Compound & Symmetry & System & Functional & Remark & Result \\
\hline
Ti$_2$NbO$_5$N & P2$_1$/c & - & ML-HSE06 & - & estimated E$_{gap}$ 3.15 eV \\
Hf(0001) contact to 1L-α-In$_2$Se$_3$ (tetrahedral In down) & - & - & ML-r2SCAN+rVV10 with HSE06 band edges & this method failed a lab check & barrier height Φ$_{Bn}$ 0.55 eV \\
NbB deposited on ZnS(110) & - & - & ML-r2SCAN & - & interface energy 1.39 J/m^2 \\
Ni(111) contact to 1L-HfS$_2$ & - & - & ML-r2SCAN+rVV10 & - & work per unit area to rigidly separate the interface 1.34 J/m^2 \\
NiAl(110)–YB$_2$(10$\bar{1}$1) (aluminium diboride structure) interface & - & - & ML-r2SCAN+rVV10 & this method failed a lab check & work of separation W$_{sep}$ 2.64 J/m^2 \\
BiIO5 & C2/c & - & ML-HSE06 & - & enthalpy of formation -0.48 eV per atom \\
CsLiMo$_3$O$_{10}$ & Pnma & - & ML-r2SCAN & - & hole mass 6.9 mₑ \\
Ga$_{0.5}$Al$_{0.5}$As/Ge, (110) orientation, at the in-plane lattice constant of GaAs & - & - & ML-HSE06 + SOC & this method failed a lab check & valence-band edge of Al$_{0.5}$Ga$_{0.5}$As above that of Ge -0.93 eV \\
amorphous silicon aluminum scandium oxide (Si$_{0.62}$Al$_{0.34}$Sc$_{0.04}$O$_{1.81}$) & - & - & ML-r2SCAN & a learned potential made the glass & estimated band gap including tail states 4.52 eV \\
Cd$_{0.5625}$Zn$_{0.4375}$Se/In$_{0.9375}$Al$_{0.0625}$As$_{0.5}$Sb$_{0.5}$, (001) orientation, at the in-plane lattice constant of ZnTe & - & - & ML-HSE06 + SOC & this method failed a lab check & valence-band edge of Zn$_{0.4375}$Cd$_{0.5625}$Se above that of In$_{0.9375}$Al$_{0.0625}$As$_{0.5}$Sb$_{0.5}$ -1.23 eV \\
Al3Sc(111) on MgF2(101) (rutile structure) & - & - & ML-r2SCAN+rVV10 with HSE06 band edges & - & barrier height Φ$_{Bn}$ 2.66 eV \\
Rb$_4$HgAs$_2$ & R$\bar{3}$m & - & ML-r2SCAN+rVV10 & - & hole mass 3.00 mₑ \\
As in Ti at 800 K & - & - & ML-r2SCAN & - & grain-boundary segregation free energy ΔG$_{seg}$ -0.46 eV \\
Cs$_2$MoO$_4$ (caesium molybdate) & P4/mmm & (112)-oriented surface, from the bulk band edges & ML-HSE06 & - & ionisation energy 6.76 eV \\
Zr$_2$Ge$_2$Te$_3$Se$_3$ & R$\bar{3}$ & - & ML-HSE06 & - & estimated E$_{gap}$ 0.72 eV \\
amorphous scandium lanthanum silicon titanium oxide (Sc$_{0.35}$La$_{0.34}$Si$_{0.19}$Ti$_{0.12}$O$_{1.655}$) & - & - & ML-r2SCAN & a learned potential made the glass & estimated band gap including tail states 3.69 eV \\
Pd2Si on 4H-SiC(000-1) & - & - & ML-r2SCAN with HSE06 band edges & this method failed a lab check & barrier height Φ$_{Bn}$ 1.27 eV \\
amorphous Be0.8Nb0.2O1.3 on 4H-SiC & - & - & ML-r2SCAN with hybrid band edges & a learned potential made the glass; this method failed a lab check & electron barrier height 0.39 eV \\
Rh2Sb3 & P63/mmc & (11-20) surface & ML-r2SCAN & - & surface formation energy 0.84 J/m^2 \\
Cu$_2$InAlS$_4$ & I$\bar{4}$ & Zr on the In site & ML-DD-RSH-CAM & further charges may be stable & donor level (+/0) above E$_v$ 2.07 eV \\
Mo$_2$NiIr & Pmm2 & - & ML-r2SCAN & - & bulk modulus B$_0$ 299 GPa \\
Al$_{17}$O$_{21}$N$_3$ & P1 & B on the O site & ML-r2SCAN with HSE06 band edges & further charges may be stable & donor level (+/0) above E$_v$ 2.37 eV \\
Cd$_{0.5625}$Zn$_{0.4375}$Se/Mg$_{0.9375}$Zn$_{0.0625}$S, (001) orientation, at the in-plane lattice constant of GaP & - & - & ML-HSE06 + SOC & this method failed a lab check & conduction-band edge of Zn$_{0.0625}$Mg$_{0.9375}$S above that of Zn$_{0.4375}$Cd$_{0.5625}$Se 0.94 eV \\
amorphous Se-Si-As (23 at.% Si and 15 at.% As, balance Se) & - & - & ML-r2SCAN+D3 & a learned potential made the glass & energy of formation -0.28 eV per atom \\